# ML estimates for possibly hypothetical materials (not calculations)

| Compound | Symmetry | System | Functional | Remark | Result |
|---|---|---|---|---|---|
| Ti$_{4}$NbCo$_{5}$ | R-3m | - | ML-DFT-r2SCAN | - | DOS at the Fermi level 0.599 per eV per atom |
| TiP on top of SiGe (001) | - | - | ML-r²SCAN with HSE06 band edges | this method failed a lab check | barrier height Φ$_{Bp}$ 0.41 eV |
| Ba$_{4}$Ti$_{3}$O$_{10}$ | Cmce | at 300 K | ML-r²SCAN+U | - | phonon thermal diffusivity 0.83 mm²/s |
| InTiWO$_{6}$ | P4$_{2}$nm | - | ML-r²SCAN+U | - | effective hole mass for density of states calculations 11.9 m_e |